Surrogate-model predictions

- Zr3Te(100)/Cu2SnS3(010) stack: ML-predicted r2SCAN+rVV10 (remark: this method failed a lab check: work of separation) work of separation per unit area 2.78 J/m^2
- Be(0001) on a cubic perovskite-type KTaO3(110) substrate: ML-predicted r2SCAN+rVV10 (remark: this method failed a lab check: a work of adhesion's change between two substrates) interface separation energy 0.97 J/m^2
- La(111) on TiB(210) (FeB structure): ML-predicted r2SCAN+rVV10 (remark: this method has passed no lab check, and failed one on pairs that react) interface separation energy 2.75 J/m^2
- Sb(0001)/CuGaS2(110) stack: ML-predicted r2SCAN+rVV10 (remark: this method failed a lab check: work of separation) work of separation per unit area 0.37 J/m^2
- P63/mmc Ti2GaC(0001) on C2/m Nb6C5(11-1): ML-predicted r2SCAN+rVV10 work of separation per unit area 4.04 J/m^2
- Ta3B2(110)/Zr2Ni(101) stack: ML-predicted r2SCAN+rVV10 work of separation per unit area 4.98 J/m^2
- Fm-3m TiN(100) on Pnma Pd3B(110): ML-predicted r2SCAN+rVV10 work of separation per unit area 1.88 J/m^2
- Sc(0001) on a CuAl2-type Ta2B(101) substrate: ML-predicted r2SCAN+rVV10 (remark: this method has passed no lab check, and failed one on pairs that react) interface separation energy 3.9 J/m^2
- Pnma PdSi(101) on I-43d Y2C3(100): ML-predicted r2SCAN+rVV10 work of separation per unit area 2.02 J/m^2
- Pt2B(10-10)/LaB6(111) stack: ML-predicted r2SCAN+rVV10 work of separation per unit area 2.53 J/m^2
- WSi2(110)/ZnTiO3(0001) stack: ML-predicted r2SCAN+rVV10 (remark: this method failed a lab check: work of separation) work of separation per unit area 1.17 J/m^2
- I-42m Cu2CdGeSe4(001) on Pm-3m K3OI(100): ML-predicted r2SCAN+rVV10 work of separation per unit area 0.74 J/m^2
- Cu3AsS4(010)/CuRhO2(01-12) stack: ML-predicted r2SCAN+rVV10 work of separation per unit area 1.46 J/m^2
- Mo5Ge3(101)/monoclinic MoO2(10-1) stack: ML-predicted r2SCAN+rVV10 work of separation per unit area 2.49 J/m^2
- Pd(110)/CuAu3(100) stack: ML-predicted r2SCAN+rVV10 work of separation per unit area 3.41 J/m^2
- Hf3Te2(001)/hexagonal NbN(10-10) stack: ML-predicted r2SCAN+rVV10 work of separation per unit area 0.5 J/m^2
- Mo3Te4(10-11)/AlF3(01-12) stack: ML-predicted r2SCAN+rVV10 (remark: this method failed a lab check: work of separation) work of separation per unit area 0.42 J/m^2
- Ca(100)/Y2BiO2(001) stack: ML-predicted r2SCAN+rVV10 work of separation per unit area 2.54 J/m^2
- Fe(111)/Ru(0001) stack: ML-predicted r2SCAN+rVV10 work of separation per unit area 4.37 J/m^2
- P-6m2 MoC(11-20) on P-6m2 NbN(10-10): ML-predicted r2SCAN+rVV10 work of separation per unit area 3 J/m^2
- Pt3Si(10-1)/CuS2(100) stack: ML-predicted r2SCAN+rVV10 work of separation per unit area 1.21 J/m^2
- Pd7Se4(010)/Pt2Si3(0001) stack: ML-predicted r2SCAN+rVV10 work of separation per unit area 2.54 J/m^2
- R-3m Bi(0001) on I-42d CaGeN2(001): ML-predicted r2SCAN+rVV10 (remark: this method failed a lab check: work of separation) work of separation per unit area 0.63 J/m^2
- LaMg2(111)/Nb3Pt(111) stack: ML-predicted r2SCAN+rVV10 work of separation per unit area 2.96 J/m^2